Values estimated by a neural network for possibly hypothetical materials (not simulated directly)

ML-r²SCAN+rVV10 with HSE06 band edges run on cubic barium stannate (110)/orthorhombic rubidium tetrachlorozincate (001) interface finished: valence offset (film less substrate) = 0.92 eV
ML-r²SCAN+rVV10 with HSE06 band edges run on orthorhombic thorium diselenide (100)/double perovskite tricalcium tungstate (010) interface finished: valence offset (film less substrate) = 2.87 eV
ML-r²SCAN+rVV10 with HSE06 band edges run on trigonal magnesium iodide (0001)/cubic boron arsenide (110) interface finished: valence offset (film less substrate) = -1.46 eV
ML-r²SCAN+rVV10 with HSE06 band edges run on trigonal magnesium bromide (0001)/aluminum telluride (0001) (R-3m) interface finished: valence offset (film less substrate) = -2.57 eV
ML-r²SCAN+rVV10 with HSE06 band edges run on Pnma CaTiO3(010) on P-4m2 InGaAs2(100) [zincblende (110)] finished: valence offset (film less substrate) = -3.03 eV
ML-r²SCAN+rVV10 with HSE06 band edges run on zircon-type hafnium silicate (110)/orthorhombic Ag2GeS3 (110) interface finished: valence offset (film less substrate) = -3.43 eV
ML-r²SCAN+rVV10 with HSE06 band edges run on zircon-type tantalum borate (110)/cubic yttrium nitride (100) interface finished: valence offset (film less substrate) = -4.42 eV
ML-r²SCAN+rVV10 with HSE06 band edges run on tetragonal AlGaAs2 (001) [zincblende (100)]/trigonal germanium dioxide (10-11) interface finished: valence offset (film less substrate) = 3.60 eV
ML-r²SCAN+rVV10 with HSE06 band edges run on stannite-type silver zinc tin sulfide (001)/tetragonal Ba2OTe (001) interface finished: valence offset (film less substrate) = -0.25 eV
ML-r²SCAN+rVV10 with HSE06 band edges run on cubic perovskite rubidium calcium fluoride (110)/hexagonal gallium nitride (10-10) interface finished: valence offset (film less substrate) = -4.11 eV
ML-r²SCAN+rVV10 with HSE06 band edges run on 4H-CdBr2 (0001) [4H polytype]/cubic antiperovskite Na3OCl (100) interface finished: valence offset (film less substrate) = -2.66 eV
ML-r²SCAN+rVV10 with HSE06 band edges run on cubic sodium fluoride (100)/cubic lanthanum hafnate (110) interface finished: valence offset (film less substrate) = -2.44 eV